Sc2MnCdIn2Br12 [P312] by ML-r²SCAN+U+rVV10 -> hole effective mass along the c axis 1.33 m0
CuBe2InS4 [I-42m] by ML-DFT (r2SCAN) -> max. e31,f (clamped film) 0.147 C m⁻²
GeThO [P4/mmm] by ML-DFT (r2SCAN) -> cohesion energy 6.58 eV per atom
GeCuScTe3 [P1] by ML-hybrid DFT (HSE06) -> magnetization M 0.000 μB per atom
Ce3Th3As4P4 [I-43d], evaluated at temperature T = 300 K by ML-DFT (r2SCAN) -> anharmonic phonon line width in % of frequency (heat-capacity-weighted average) 0.60
AuScSeS [P3m1] by ML-DD-r²SCANH with spin-orbit coupling -> difference between the lowest direct and fundamental band gaps (E_dir − Eg) in DD-r2SCANH 0.307 eV
NaLiMgS2 [P3m1] by ML-r²SCAN+rVV10 -> largest gap in the phonon spectrum 15 1/cm
Li3B7O12 [P-1] by ML-DFT (r2SCAN) -> estimated direct gap Eg^dir 6.53 eV